{"compound": "WZr on HfSiO4", "method": "ML-DFT-r2SCAN", "remark": "a learned potential made the glass; this method failed a lab check", "WF_eff [eV]": 3.94}
{"compound": "CaGa2Si2As2", "space_group": "P-3m1", "method": "ML-DFT-HSE06", "predicted band gap Eg [eV]": 0.66}
{"compound": "α-V3S(110) on an antifluorite Rh2P(100) substrate", "method": "ML-r2SCAN+rVV10", "remark": "this method failed a lab check", "work of separation W_sep [J m⁻²]": 4.41}
{"compound": "ordered In0.2Al0.8Sb", "space_group": "Imm2", "system": "neutral missing Sb atom, in the antimony-rich limit", "method": "ML-r2SCAN+rVV10", "E_f [eV]": 3.22}
{"compound": "Bi4 Cs6 Ga5 K9 P6", "space_group": "P1", "method": "ML-DFT-HSE06", "predicted band gap Eg [eV]": 1.47}
{"compound": "F16 In2 Nb2 Te2 Zn1", "space_group": "P-1", "method": "ML-DFT-HSE06", "predicted band gap Eg [eV]": 2.08}
{"compound": "La1 Rh1 Te1", "space_group": "F-43m", "system": "migration of the Te interstitial, ion charge: 2, path: the easiest", "method": "ML-r2SCAN on a learned potential's paths", "Em [eV]": 0.56}
{"compound": "In3 O4", "space_group": "R-3m", "system": "neutral missing O atom, in the oxygen-rich limit", "method": "ML-DFT-PBEsol", "E_f [eV]": 2.88}
{"compound": "Fe3 Si2 V1", "space_group": "P-3m1", "system": "(0001) facet", "method": "an ML model of the study of adsorption in HSE06+D4 (starting from r2SCAN's structures)", "energy of adsorption of chlorine from D4-corrected HSE06 [eV]": -1.61}
{"compound": "Na1 Pb4 S5", "space_group": "Immm", "system": "(011) facet", "method": "an ML model of the study of adsorption in HSE06 (starting from r2SCAN+rVV10's structures)", "sulfur adsorption energy calculated with the HSE06 hybrid functional [eV]": 0.55}
{"compound": "1L MoSSe (Se side down) on a HfTe2 electrode", "method": "ML-r2SCAN+rVV10", "unrelaxed work of adhesion [J m⁻²]": 0.26}
{"compound": "hexagonal Ta2GaC(0001) contact on trigonal GaPO4(0001)", "method": "ML-r2SCAN+rVV10 with HSE06 band edges", "remark": "this method failed a lab check", "n-SBH [eV]": 1.62}